Surrogate-model predictions

Calculations on N on B's site next to interstitial F in h-BN [P63/mmc] with ML-estimated hybrid DFT (HSE06) yield a pairing energy for Fermi energy at mid-gap (energy cost of separating the pair) of 2.15 eV.